Surrogate-model predictions

formula & theory & remark & result \\
\hline
cubic LuS(100)/orthorhombic YCrO$_{3}$(001) interface & surrogate r2SCAN+rVV10 & this method failed a lab check: work of separation & work of interfacial separation 2.4 J/m^2 \\
Pmc21 InGaN2(100) [wurtzite (11-20)] on I-4 Cu2ZnSnSe4(100) & surrogate r2SCAN+rVV10 & - & work of interfacial separation 1.2 J/m^2 \\
cubic CdSe(110)/cubic BaSnO$_{3}$(110) interface & surrogate r2SCAN+rVV10 & - & work of interfacial separation 1.1 J/m^2 \\
rhombohedral LaAlO$_{3}$(10-14)/rhombohedral GeTe(11-20) interface & surrogate r2SCAN+rVV10 & - & work of interfacial separation 0.8 J/m^2 \\
tetragonal Pd$_{4}$S(100)/cubic GaN(110) interface & surrogate r2SCAN+rVV10 & this method failed a lab check: work of separation & work of interfacial separation 2.3 J/m^2 \\
cubic K(110)/tetragonal Sr$_{4}$As$_{2}$O(101) interface & surrogate r2SCAN+rVV10 & this method failed a lab check: work of separation & work of interfacial separation 0.4 J/m^2 \\
Zr(0001) on SiO2(100) (rutile structure) & surrogate r2SCAN+rVV10 & this method failed a lab check: a work of adhesion's change between two substrates & work of separation (WoS) 1.5 J/m^2 \\
tetragonal Cu$_{2}$ZnSnS$_{4}$(100)/orthorhombic BaI$_{2}$(100) interface & surrogate r2SCAN+rVV10 & - & work of interfacial separation 0.8 J/m^2 \\
hexagonal NbN(10-10)/orthorhombic Al$_{4}$CO$_{4}$(010) interface & surrogate r2SCAN+rVV10 & this method failed a lab check: work of separation & work of interfacial separation 1.2 J/m^2 \\
cubic YMg(110)/rhombohedral AgScO$_{2}$(01-12) interface & surrogate r2SCAN+rVV10 & this method failed a lab check: work of separation & work of interfacial separation 2.5 J/m^2 \\
Sn(100) on Ni2Si(100) (Co2Si structure) & surrogate r2SCAN+rVV10 & this method has passed no lab check, and failed one on pairs that react & work of separation (WoS) 2.1 J/m^2 \\
cubic Cu(110)/trigonal PtTe$_{2}$(0001) interface & surrogate r2SCAN+rVV10 & - & work of interfacial separation 1.5 J/m^2 \\
cubic Ta(110)/orthorhombic BaCu$_{2}$Se$_{2}$(101) interface & surrogate r2SCAN+rVV10 & this method failed a lab check: work of separation & work of interfacial separation 2.6 J/m^2 \\
tetragonal Nb$_{5}$Ge$_{3}$(110)/cubic NaBr(110) interface & surrogate r2SCAN+rVV10 & this method failed a lab check: work of separation & work of interfacial separation 0.8 J/m^2 \\
cubic ScRh$_{3}$(100)/tetragonal HfSiO$_{4}$(101) interface & surrogate r2SCAN+rVV10 & this method failed a lab check: work of separation & work of interfacial separation 2 J/m^2 \\
cubic AuZn(110)/hexagonal Pt$_{2}$Ge(11-21) interface & surrogate r2SCAN+rVV10 & - & work of interfacial separation 2.5 J/m^2 \\